{"compound": "monolayer MoS2/a-Ta0.6Dy0.4O2.1 interface", "method": "ML-r2SCAN with hybrid band edges", "remark": "a learned potential made the glass; this method failed a lab check; 4f levels left out", "conduction-band offset (Ta0.6Dy0.4O2.1 minus MoS2) [eV]": 1.98}
{"compound": "B1 C13 Li4 Na4 S16 V8", "space_group": "#1", "method": "ML-DFT-r2SCAN", "ΔEf [eV per atom]": -0.86}
{"compound": "Ba1 La1 Pt4", "space_group": "#216", "method": "ML-DFT-PBEsol", "shear modulus μ [GPa]": 52}
{"compound": "71.8ZrO2–16Nb2O5–12.2La2O3 glass (mol%)", "method": "ML-r2SCAN+rVV10", "remark": "a learned potential made the glass", "formation energy per atom (E_form) [eV per atom]": -3.50}
{"compound": "HoMg(110) (Pm-3m) on top of ErAuSn(100) (F-43m)", "method": "ML-r2SCAN+rVV10 with HSE06 band edges", "remark": "this method failed a lab check; 4f levels left out", "n-type SBH [eV]": 0.14}
{"compound": "Al1 As1 Hg1 Se1", "space_group": "#160", "system": "(11-20) surface plane", "method": "ML-r2SCAN+rVV10", "surface formation energy [J m⁻²]": 0.60}
{"compound": "K2PtCl4(111) (P4/mmm) grown on GeSe(100) (Pnma)", "method": "ML-r2SCAN+rVV10 with HSE06 band edges", "valence-band offset (K2PtCl4 minus GeSe) [eV]": -1.73}
{"compound": "AlTa4S8", "space_group": "R3m", "system": "(10-17) surface", "method": "an ML model of the study of adsorption in HSE06 (starting from r2SCAN's structures)", "Ead of H using HSE06 [eV]": -0.42}
{"compound": "ordered Cd0.75Zn0.25P2", "space_group": "#4", "system": "point defect V_P", "method": "ML-r2SCAN+rVV10 with HSE06 band edges", "remark": "further charges may be stable", "ε(0/−) − Ev [eV]": 1.11}
{"compound": "Ge2 Sb1 Zr5", "space_group": "#140", "method": "ML-DFT-r2SCAN", "ΔEf [eV per atom]": -0.84}
{"compound": "La4 O9 Sr3", "space_group": "#146", "method": "ML-DFT-r2SCAN", "K0 [GPa]": 93}
{"compound": "Al2 Nb1 Zn1", "space_group": "#119", "system": "(001) surface plane", "method": "ML-RPBE", "oxygen adsorption energy calculated with the RPBE functional [eV]": -1.16}
{"compound": "Nb2 O5", "space_group": "#15", "system": "point defect Br_O", "method": "ML-r2SCAN with HSE06 band edges", "remark": "further charges may be stable", "ε(+/0) − Ev [eV]": 3.60}
{"compound": "Al2 Cu1 Ir2 Mn1 Ti2", "space_group": "#115", "method": "ML-DFT-r2SCAN", "K0 [GPa]": 204}
{"compound": "Ca2 Se4 Zr1", "space_group": "#55", "system": "calculated at 300 K", "method": "ML-r2SCAN+rVV10", "kL (no isotope scattering) [W/m-K]": 1.80}
{"compound": "MgZnSi14", "space_group": "P2", "method": "ML-DFT-r2SCAN", "αV/3 at 300 K [ppm/°C]": 5.0}
{"compound": "Ge23Si14Te63 glass", "method": "ML-r2SCAN+D3", "remark": "a learned potential made the glass", "predicted band gap Eg excluding band-tail states [eV]": 1.04}
{"compound": "Mg2Be17", "space_group": "R-3m", "system": "(10-11) surface", "method": "ML-DFT-r2SCAN", "electron work function [eV]": 4.22}
{"compound": "Pb1 Ta4", "space_group": "#87", "system": "(110) surface plane", "method": "ML-DFT-r2SCAN", "electron work function [eV]": 4.21}
{"compound": "Sc2SnC MAX phase", "method": "ML-r2SCAN+rVV10", "K0 [GPa]": 103}
{"compound": "AuCu3 on InP(001)", "method": "ML-DFT-r2SCAN", "interface energy per unit area [J m⁻²]": 0.78}
{"compound": "Ni1 Y4 Zn1", "space_group": "#216", "method": "ML-DFT-r2SCAN", "K0 [GPa]": 58}
{"compound": "Y3FeSe", "space_group": "P21/m", "system": "(100) surface", "method": "ML-DFT-r2SCAN", "electron work function [eV]": 3.07}
{"compound": "As2 O1 S2", "space_group": "#2", "system": "sulfur vacancy diffusion, ion charge: 3, path: the easiest", "method": "ML-HSE06 on a learned potential's paths", "barrier height for migration [eV]": 0.74}